{"compound": "Rb3InAs2", "space_group": "C2/c, monoclinic", "system": "(100) face", "method": "ML-r²SCAN+rVV10", "surface energy γ [J m-2]": 0.28}